ML estimates for real and hypothetical materials (not simulated directly):

compound & space group & case & method & remark & result \\
\hline
Cu3PSe3S & Cm, monoclinic & temperature: 300 & ML-r2SCAN & - & lattice contribution to the thermal conductivity at 300 K (directional average, single isotope per element, r2SCAN + BTE) 3.0 W/(m K) \\
Ti6Pd5Au & P-3m1 & - & ML-r2SCAN & - & shear modulus of elasticity 45 GPa \\
Y6HgBr10 & P-1 & - & ML-r²SCAN+rVV10 and HSE06 & - & ε_s 9 \\
Fd-3m YPt2(111)/P4/nmm LaSF(001) interface & - & - & ML-r²SCAN+rVV10 with HSE06 band edges & this method failed a lab check & electron Schottky barrier -0.2 eV \\
P-3m1 Ba5Nb4O15(0001)/6H SiC(0001)B junction & - & - & ML-r²SCAN+rVV10 & this method failed a lab check & W_sep 1.6 J m-2 \\
TiIr3/H-terminated diamond(111) Schottky contact & - & - & ML-r²SCAN with HSE06 band edges & this method failed a lab check & electron Schottky barrier 4.7 eV \\
MgS/ZnS on ZnS(001) & - & - & ML-HSE06 + spin-orbit coupling & this method failed a lab check & valence band offset (first layer relative to the second layer) -0.9 eV \\
As8Te & C2/m & (20-3) surface & ML-r²SCAN+rVV10 & - & electron work function 4.7 eV \\